CaSnO3 (0001) [R-3]/Bi2Te3 (0001) [R-3m] stack by ML-r²SCAN+rVV10 with HSE06 band edges -> VBO (CaSnO3 − Bi2Te3) -0.79 eV
Sr0.09Te0.91 glass by ML-r²SCAN+rVV10 (remark: a learned potential made the glass) -> formation energy per atom -0.07 eV/atom